formula & method & remark & gate threshold voltage shift [V] \\
\hline
a-SiO$_{2}$/(Ce,Po)O$_{x}$/a-HfO$_{2}$ (Ce:Po = 50:50 in the interlayer) & ML-DFT (r2SCAN) & a learned potential made the glass; this method failed a lab check; the HfO2 is largely crystalline & -0.71 \\
a-SiO$_{2}$/(La,Mo)O$_{x}$/a-HfO$_{2}$ (La:Mo = 75:25 in the interlayer) & ML-DFT (r2SCAN) & a learned potential made the glass; this method failed a lab check; the HfO2 is largely crystalline & -0.52 \\
(Ce,Nb)O$_{x}$-inserted amorphous SiO$_{2}$/HfO$_{2}$ at a cation dose of 3.6×10¹⁴ cm⁻² (50% Ce, 50% Nb) & ML-DFT (r2SCAN) & a learned potential made the glass; this method failed a lab check; the HfO2 is largely crystalline & -0.44 \\
amorphous SiO2/HfO2 with an oxide layer of 75% Li and 25% P & ML-DFT (r2SCAN) & a learned potential made the glass; this method failed a lab check; the HfO2 is largely crystalline & -0.78 \\
a-SiO$_{2}$/(Ga,Ca)O$_{x}$/a-HfO$_{2}$ (Ga:Ca = 50:50 in the interlayer) & ML-DFT (r2SCAN) & a learned potential made the glass; this method failed a lab check; the HfO2 is largely crystalline & -0.45 \\
a-SiO$_{2}$/(Ca,Gd)O$_{x}$/a-HfO$_{2}$ (Ca:Gd = 50:50 in the interlayer) & ML-DFT (r2SCAN) & a learned potential made the glass; this method failed a lab check; the HfO2 is largely crystalline & -0.69 \\
amorphous SiO2/HfO2 with an oxide layer of Ce, at 10.9×10¹⁴ cations/cm² & ML-DFT (r2SCAN) & a learned potential made the glass; this method failed a lab check; the HfO2 is largely crystalline & -0.49 \\
a-SiO$_{2}$/(Gd,Sc)O$_{x}$/a-HfO$_{2}$ (Gd:Sc = 75:25 in the interlayer) & ML-DFT (r2SCAN) & a learned potential made the glass; this method failed a lab check; the HfO2 is largely crystalline & -0.38 \\
a-SiO$_{2}$/(Dy,Ge)O$_{x}$/a-HfO$_{2}$ (Dy:Ge = 75:25 in the interlayer) & ML-DFT (r2SCAN) & a learned potential made the glass; this method failed a lab check; the HfO2 is largely crystalline & -0.31 \\
a-SiO$_{2}$/(Gd,Sm)O$_{x}$/a-HfO$_{2}$ (Gd:Sm = 50:50 in the interlayer) & ML-DFT (r2SCAN) & a learned potential made the glass; this method failed a lab check; the HfO2 is largely crystalline & -0.48 \\
a-SiO$_{2}$/(Yb,Mo)O$_{x}$/a-HfO$_{2}$ (Yb:Mo = 75:25 in the interlayer) & ML-DFT (r2SCAN) & a learned potential made the glass; this method failed a lab check; the HfO2 is largely crystalline & -0.15 \\
a-SiO$_{2}$/(Ce,W)O$_{x}$/a-HfO$_{2}$ (Ce:W = 50:50 in the interlayer) & ML-DFT (r2SCAN) & a learned potential made the glass; this method failed a lab check; the HfO2 is largely crystalline & -0.47 \\